# Values estimated by a neural network for possibly hypothetical materials (not calculations)

When Cr on Ca's site in Ca3GeO (space group Pnma) is calculated with ML-DD-RSH-CAM (remark: further charges may be stable), the acceptor ionization energy (0/-1) is 0.31 eV. When NiVMnMgLi₂F₁₂ (space group P3m1) is calculated with ML-r2SCAN+U, the predicted VBM–CBM gap is 1.21 eV.